{"formula": "bilayer IrNiS4", "xc": "ML-r2SCAN+rVV10", "remark": "this method failed a lab check", "separation energy per unit area [J/m2]": 0.647}
{"formula": "2L-ScCoTeO₆", "xc": "ML-r2SCAN+rVV10", "remark": "this method failed a lab check", "separation energy per unit area [J/m2]": 0.434}
{"formula": "2L-TiRuSe₄", "xc": "ML-r2SCAN+rVV10", "remark": "this method failed a lab check", "separation energy per unit area [J/m2]": 0.359}
{"formula": "2L-Ni₂SbSe₂", "xc": "ML-r2SCAN+rVV10", "remark": "this method failed a lab check", "separation energy per unit area [J/m2]": 0.492}